# Values estimated by a neural network (not first-principles results)

* Sc4C3 [I-43d], Al-on-C substitution (Al(C)), under the most favorable growth conditions for the defect: ML-r2SCAN with HSE06 band edges (remark: further charges may be stable) defect formation energy with E_F halfway between the VBM and CBM 4.35 eV
* IrLaCaO6 [P-31c]: ML-DFT-r2SCAN (remark: without LO-TO splitting) maximum zone-center phonon frequency (no LO-TO splitting) 717 cm^-1
* monolayer WSi2N4 on a Ru (10-11) electrode: ML-r2SCAN+rVV10 unrelaxed work of separation W_sep 0.61 J/m^2
* (100)-oriented BeMgS2 surface [Pna21]: ML-DFT-r2SCAN VBM depth below vacuum 6.73 eV
* Sn (100)/Sc-terminated ScB2 (11−21) stack: ML-r2SCAN+rVV10 (remark: this method failed a lab check) separation work 1.75 J/m^2
* (100)-oriented HfO2 surface [P42/mnm]: ML-RPBE CH3 adsorption energy (RPBE) 1.68 eV
* CoSi on AlGaN2 (10-10): ML-DFT-r2SCAN energy per unit interface area 2.24 J/m^2
* InAsP (P fraction 0.75)/In0.375Al0.625As0.8125P0.1875, pseudomorphic on InAs(001): ML-HSE06 + spin-orbit coupling (remark: this method failed a lab check) valence band offset E_v(InAs0.25P0.75) − E_v(In0.375Al0.625As0.8125P0.1875) -0.06 eV
* (010)-oriented Y4N surface [Cmce]: ML-DFT-r2SCAN DFT-r2SCAN adsorption energy of atomic hydrogen -1.17 eV
* YInN2 [I-42d], C-on-N substitution (C(N)): ML-r2SCAN with HSE06 band edges (remark: further charges may be stable) transition level ε(0/-1) measured from the VBM 1.35 eV
* MgCu2GeOS3 [Cm], Li-on-Ge substitution (Li(Ge)): ML-r2SCAN with HSE06 band edges (remark: further charges may be stable) transition level ε(0/-1) measured from the VBM 0.41 eV
* Ge8Te7Se [R3m], Ge vacancy, in the growth that favours it most: ML-r2SCAN+rVV10 with HSE06 band edges (remark: further charges may be stable) defect formation energy with E_F halfway between the VBM and CBM -0.52 eV